Surrogate-model predictions

{"compound": "Sm2O2S (0001) grown on KZnF3 (100)", "method": "ML-predicted r2SCAN+rVV10", "work of separation (WoS) [J m-2]": 1.22}
{"compound": "YNiSb (100) grown on InSb (100)", "method": "ML-predicted r2SCAN+rVV10", "work of separation (WoS) [J m-2]": 1.78}
{"compound": "Ir (110) grown on La2Hf2O7 (110)", "method": "ML-predicted r2SCAN+rVV10", "remark": "this method failed a lab check: work of separation", "work of separation (WoS) [J m-2]": 1.51}
{"compound": "TiO2 (110) [P42/mnm] grown on Ba3P4 (110)", "method": "ML-predicted r2SCAN+rVV10", "work of separation (WoS) [J m-2]": 0.93}
{"compound": "Au (111) grown on Ti2C (100)", "method": "ML-predicted r2SCAN+rVV10", "work of separation (WoS) [J m-2]": 2.75}
{"compound": "GeSe (001) grown on Sb2Te3 (0001)", "method": "ML-predicted r2SCAN+rVV10", "work of separation (WoS) [J m-2]": 0.24}
{"compound": "Fe (110) grown on Mg3Sb2 (0001)", "method": "ML-predicted r2SCAN+rVV10", "remark": "this method failed a lab check: work of separation", "work of separation (WoS) [J m-2]": 1.84}
{"compound": "TaN (10-10) [P-6m2] grown on CoPt (001)", "method": "ML-predicted r2SCAN+rVV10", "work of separation (WoS) [J m-2]": 3.52}
{"compound": "Ni3Sn4 (20-1) grown on TaSi2 (0001)", "method": "ML-predicted r2SCAN+rVV10", "work of separation (WoS) [J m-2]": 2.96}
{"compound": "Mo2B (211) grown on FeRh (100)", "method": "ML-predicted r2SCAN+rVV10", "work of separation (WoS) [J m-2]": 4.69}
{"compound": "Zr2InN (0001) grown on HoTe (100)", "method": "ML-predicted r2SCAN+rVV10", "work of separation (WoS) [J m-2]": 2.05}
{"compound": "In (001) grown on TlBiS2 (10-11)", "method": "ML-predicted r2SCAN+rVV10", "remark": "this method failed a lab check: work of separation", "work of separation (WoS) [J m-2]": 0.62}
{"compound": "Tl (0001) deposited on Sn-ended CaSnO3 (010) (orthorhombic perovskite structure)", "method": "ML-predicted r2SCAN+rVV10", "remark": "this method failed a lab check: a work of adhesion's change between two substrates", "interfacial cleavage energy [J m-2]": 0.91}
{"compound": "HoNiSb (110) grown on tetragonal ZrO2 (100)", "method": "ML-predicted r2SCAN+rVV10", "work of separation (WoS) [J m-2]": 1.45}
{"compound": "Cu2SiSe3 (010) grown on Ca2GeO4 (010)", "method": "ML-predicted r2SCAN+rVV10", "work of separation (WoS) [J m-2]": 1.09}
{"compound": "Pm-3m MgAu(111) on Fm-3m HfC(100)", "method": "ML-predicted r2SCAN+rVV10", "work of separation (WoS) [J m-2]": 1.78}
{"compound": "CoPt (100) grown on V3Si (100)", "method": "ML-predicted r2SCAN+rVV10", "work of separation (WoS) [J m-2]": 4.53}
{"compound": "tetragonal YSi2 (103) grown on CsCuO (110)", "method": "ML-predicted r2SCAN+rVV10", "remark": "this method failed a lab check: work of separation", "work of separation (WoS) [J m-2]": 0.35}
{"compound": "I41md TaAs(001) on Fm-3m Rb2SnCl6(100)", "method": "ML-predicted r2SCAN+rVV10", "remark": "this method failed a lab check: work of separation", "work of separation (WoS) [J m-2]": 0.06}
{"compound": "ThSe2 (101) grown on AlO2H (100)", "method": "ML-predicted r2SCAN+rVV10", "work of separation (WoS) [J m-2]": 0.45}
{"compound": "Fe (110) grown on AgYTe2 (001)", "method": "ML-predicted r2SCAN+rVV10", "remark": "this method failed a lab check: work of separation", "work of separation (WoS) [J m-2]": 1.61}
{"compound": "Zr2Ni (110) grown on ScPdSb (100)", "method": "ML-predicted r2SCAN+rVV10", "remark": "this method failed a lab check: work of separation", "work of separation (WoS) [J m-2]": 2.41}
{"compound": "RbLaS2 (0001) grown on Au2O3 (110)", "method": "ML-predicted r2SCAN+rVV10", "work of separation (WoS) [J m-2]": 1.32}
{"compound": "Ti3AlN (110) grown on Cu2CdGeSe4 (103)", "method": "ML-predicted r2SCAN+rVV10", "remark": "this method failed a lab check: work of separation", "work of separation (WoS) [J m-2]": 3.43}
{"compound": "YPd3 (100) grown on ThNi2 (0001)", "method": "ML-predicted r2SCAN+rVV10", "work of separation (WoS) [J m-2]": 3.51}
{"compound": "ZrSi2 (001) grown on Sr3As4 (010)", "method": "ML-predicted r2SCAN+rVV10", "remark": "this method failed a lab check: work of separation", "work of separation (WoS) [J m-2]": 1.19}
{"compound": "LaMg (100) grown on CuAl (10-1)", "method": "ML-predicted r2SCAN+rVV10", "work of separation (WoS) [J m-2]": 2.72}
{"compound": "Ti (0001) deposited on Ta3N5 (011) (pseudobrookite structure)", "method": "ML-predicted r2SCAN+rVV10", "remark": "this method failed its lab check", "interfacial cleavage energy [J m-2]": 3.67}
{"compound": "Al (100) grown on K2PdCl4 (100)", "method": "ML-predicted r2SCAN+rVV10", "remark": "this method failed a lab check: work of separation", "work of separation (WoS) [J m-2]": 0.21}
{"compound": "MoSi2 (001) grown on bcc W (110)", "method": "ML-predicted r2SCAN+rVV10", "work of separation (WoS) [J m-2]": 4.71}
{"compound": "Fm-3m Ag(111) on Pm-3m PaIr3(100)", "method": "ML-predicted r2SCAN+rVV10", "work of separation (WoS) [J m-2]": 2.83}
{"compound": "Pm-3m PaIr3(100) on C2/c Cu6Sn5(110)", "method": "ML-predicted r2SCAN+rVV10", "work of separation (WoS) [J m-2]": 3.96}